Surrogate-model predictions

compound & method & remark & work of separation [J/m²] \\
\hline
tetragonal Bi$_2$O$_2$Te(101) with a cubic PrHg(110) overlayer & estimated r²SCAN+rVV10 & this method failed a lab check: work of separation & 1.73 \\
tetragonal InGaP$_2$(100) [zincblende (110)] with a rhombohedral SrCN$_2$(01$\bar{1}$2) overlayer & estimated r²SCAN+rVV10 & - & 0.98 \\
cubic Sr$_3$BiN(110) with an orthorhombic ZrSi(010) overlayer & estimated r²SCAN+rVV10 & this method failed a lab check: work of separation & 0.85 \\
cubic NbO(100) with a tetragonal YB$_4$(110) overlayer & estimated r²SCAN+rVV10 & - & 3.73 \\
orthorhombic HfSi(001) with a tetragonal TaTe$_4$(110) overlayer & estimated r²SCAN+rVV10 & - & 1.11 \\
cubic La$_2$Hf$_2$O$_7$(110) with a cubic Cs(110) overlayer & estimated r²SCAN+rVV10 & this method failed a lab check: work of separation & 0.42 \\
tetragonal InGaSb$_2$(100) [zincblende (110)] with a cubic Xe(100) overlayer & estimated r²SCAN+rVV10 & - & 0.17 \\
cubic TmAu(100) with a trigonal HfTe$_2$(0001) overlayer & estimated r²SCAN+rVV10 & - & 1.58 \\
hexagonal WC(10$\bar{1}$0) with a cubic TiW(110) [bcc (110)] overlayer & estimated r²SCAN+rVV10 & - & 6.08 \\
Pm-3m LaSn3(110) on P4/nmm NdOCl(001) & estimated r²SCAN+rVV10 & this method failed a lab check: work of separation & 0.46 \\
cubic CuI(110) with a hexagonal InN(11$\bar{2}$0) overlayer & estimated r²SCAN+rVV10 & - & 0.6 \\
cubic Rh(111) with an orthorhombic Zr$_2$Se(100) overlayer & estimated r²SCAN+rVV10 & - & 3.2 \\
hexagonal CoSn(20$\bar{2}$1) with an orthorhombic CuSe$_2$(010) overlayer & estimated r²SCAN+rVV10 & - & 1.41 \\
Pm-3m NiAl(110) on R-3m HgIn(01-12) & estimated r²SCAN+rVV10 & - & 1.69 \\
hexagonal Mo$_2$GaC(0001) with a cubic NiSi$_2$(111) overlayer & estimated r²SCAN+rVV10 & - & 4.23 \\
Fd-3m LaMg2(100) on I4/mcm RbN3(001) & estimated r²SCAN+rVV10 & this method failed a lab check: work of separation & 0.8 \\